Values estimated by a neural network (not calculations).

Crystal & Space group & Theory & Estimated electronic band gap [eV] \\
\hline
Cu$_{4}$NiSi$_{2}$S$_{7}$ & P1 & ML-DD-RSH-CAM with spin-orbit coupling & 1.8 \\
Lu$_{2}$Al$_{2}$SiO$_{8}$ & C2/m & ML-HSE & 6.1 \\
Mn$_{2}$VF$_{6}$ & P4$_{2}$/mnm & ML-HSE & 3.1 \\
RaSr$_{2}$SiO$_{5}$ & I4/mcm & ML-HSE & 5.4 \\
Cs2K2B10O17 & Cm & ML-HSE & 6.7 \\
KBaI$_{3}$ & Pnma & ML-HSE & 4.8 \\
LiCe2TaO6 & P21/c & ML-HSE & 3.4 \\
Ba$_{3}$PuZr$_{2}$Po$_{9}$ & P$\bar{3}$m1 & ML-HSE & 0.0 \\
C$_{20}$H$_{20}$Br$_{4}$I$_{2}$N$_{4}$ & P$\bar{1}$ & ML-HSE & 3.0 \\
MgBe$_{2}$S$_{3}$ & Cmc2$_{1}$ & ML-HSE & 4.9 \\
TlIn$_{7}$Te$_{4}$Se$_{16}$ & I$\bar{4}$ & ML-DD-RSH-CAM with spin-orbit coupling & 1.8 \\
Mo$_{2}$PtSe$_{6}$ & C2/m & ML-HSE & 0.4 \\
Tl$_{6}$WO$_{12}$ & R$\bar{3}$ & ML-evGW0 & 1.4 \\
C$_{10}$H$_{10}$Ag$_{3}$V$_{3}$O$_{12}$S$_{2}$ & R3 & ML-HSE & 2.8 \\
Al4SnSiAs4 & R3m & ML-HSE & 1.2 \\
SrZn$_{2}$F$_{6}$ & P$\bar{3}$1m & ML-HSE & 7.1 \\
LaAl$_{15}$Ag$_{4}$Se$_{25}$S & Cc & ML-HSE & 2.9 \\
BiRh(SeO$_{3}$)$_{3}$ & P2$_{1}$2$_{1}$2$_{1}$ & ML-HSE & 3.5 \\
Cs$_{2}$RbYbF$_{6}$ & Fm$\bar{3}$m & ML-HSE & 6.3 \\
ScFe$_{2}$Cu$_{3}$Ni$_{3}$O$_{12}$ & Imma & ML-HSE & 0.6 \\
CuBe$_{2}$O$_{3}$ & P4$_{2}$/mmc & ML-HSE & 3.3 \\
Ra$_{4}$CoGe$_{2}$IrO$_{12}$ & P$\bar{1}$ & ML-HSE & 1.8 \\
Cs$_{2}$TiO(Sb$_{2}$O$_{7}$) & Pnma & ML-HSE & 4.3 \\
orthorhombic NbAgRb$_{2}$Se$_{4}$ & Fddd & ML-HSE & 2.6 \\
CoNbO$_{4}$ & C2/m & ML-HSE & 3.3 \\
Ni2In3AlO8 & C2/m & ML-HSE & 2.7 \\
FrRb$_{2}$Au$_{3}$P$_{2}$ & R$\bar{3}$m & ML-HSE & 1.8 \\
CsCa3SbO6 & R-3c & ML-HSE & 4.7 \\
Sc$_{3}$O$_{4}$(OH) & Cc & ML-HSE & 6.0 \\
Ca$_{2}$MnRh$_{2}$ & P$\bar{6}$m2 & ML-HSE & 0.0 \\
Cs$_{2}$MnSiO$_{4}$ & Cmc2$_{1}$ & ML-HSE & 4.1 \\
LiMgAl$_{2}$PTe$_{3}$ & Cm & ML-HSE & 2.4 \\